Machine-learning estimates, not calculations

Calculations on N_C–V_C pair, q = 0 in SiC (4H) with ML-predicted HSE06 yield an activation energy for migration of 3.69 eV.

With ML-predicted HSE06, we obtain for substitutional Se on the O site and interstitial N side by side in monoclinic HfO2 a binding energy with the Fermi level at the conduction band's bottom of 0.33 eV.